Formula  Space group  Case  Functional  Remark  Result
F3H9S11  P-1, no. 2  -  ML-r2SCAN+rVV10  -  effective hole mass 5 m₀
Al2Se3  P-3m1  (0001) surface  ML-r2SCAN+rVV10  -  ionization energy 6.3 eV
(110)-oriented Be4PoSe3 surface  Pmn21, no. 31  -  ML-r2SCAN+rVV10  -  surface energy σ 0.5 J/m^2
junction between Zn0.375Cd0.625S0.4375Te0.5625 and Zn0.25Cd0.75Se on CdTe(110)  -  -  ML-HSE06 + spin-orbit coupling  this method failed a lab check  valence-band offset (Zn0.375Cd0.625S0.4375Te0.5625 minus Zn0.25Cd0.75Se) 0.3 eV